{"compound": "Ba₃Hg₂IrO₉", "space_group": "#2", "method": "ML-r2SCAN+U", "CBM effective mass [m_e]": 4.3}
{"compound": "CoCuO₆ScW", "space_group": "#148", "method": "ML-r2SCAN", "clamped-ion permittivity ε_∞ computed with the r2SCAN functional": 6.91}